Approximate values: calculated results with some random noise added.

Method: approximate r2SCAN with HSE06 band edges; property: hole barrier; structure: Ir2P on β-Ga2O3(100) (remark: this method failed its lab check); value: 2.92 eV.
Note on a N_S-Ta_W pair in 2H-WS2 (P6_3/mmc): binding energy (positive if they attract) (Fermi level at mid-gap) with approximate DFT-HSE06 is -0.01 eV.
The approximate DFT-HSE06 result for the binding energy (positive if they attract) (between neutral defects) of a Be_In-V_P pair in InP is 2.18 eV.
For the top of the highest hop in which the guest moves of migration of the Sb_Si–V_Si pair in 4H-SiC (P6_3mc, -2 charge state, unpaired electrons: 1), approximate DFT-r2SCAN yields about 0.79 eV.
Based on approximate DFT-r2SCAN, the unrelaxed work of separation for the a-ZrO2–Sn3Y interface (remark: a learned potential made the glass) is estimated at about 1.48 J/m².
For the metastable transition level above valence band (-1/-2) for N on O's site next to Si on Y's site in cubic Y2O3 (Ia-3), the approximate DFT-HSE06 value is about 5.1 eV.
We consider nitrogen diffusing interstitially in zircon-type ZrSiO4 (I4_1/amd, +3 charge state), for which the approximate DFT-r2SCAN migration barrier (in all three dimensions) is about 2.6 eV.
In approximate DFT-HSE06, the top of the highest hop in which the guest moves associated with migration of the Hf_Ga–V_Ga pair in β-Ga2O3 (C2/m, -2 charge state) (remark: r2SCAN's barrier changed by -0.35 eV from the smaller supercell to the larger, so it may not be converged in the cell's size) is about 2.67 eV.
The approximate DFT-r2SCAN data give the activation energy of diffusion for Co migration by the vacancy mechanism in Ru (P63/mmc, hcp, on Ru's site, paired with a vacancy of Ru) as 4.6 eV.
Going by approximate DFT-r2SCAN, the valence band offset (Si0.5Ge0.5 less Si) for the interface of Si0.5Ge0.5 on Si(001) (remark: the alloy is an ordered stand-in) should be 0.23 eV.
Using approximate DFT-r2SCAN, we find that the segregation energy (from the interior of GaSb) for Te replacing Sb at the interface between InAs and the GaSb(001) substrate (1.33×10¹⁴ per cm²) is -0.22 eV.
The approximate DFT-r2SCAN functional places the free energy of segregation to grain boundaries for cobalt in nickel at 400 K at about -0.17 eV.
